At the ML model of a learned potential level, non-crystalline Si0.78Al0.22O1.698N0.128 shows a density (d) of 2.4 g cm⁻³.

At the ML-r2SCAN level, Ta3Te4 [C2/m] shows a shear modulus of 47 GPa.

According to ML-r2SCAN, the (001) surface of Mg2OsBi [P4/mmm] has a surface energy γ of 0.4 J/m².

At the ML-r2SCAN level, an amorphous SiO2/HfO2 gate stack with 50% Ca–50% Ga oxide dipole layer (remark: a learned potential made the glass; this method failed a lab check; the HfO2 is largely crystalline) shows a Vth change of -0.46 V.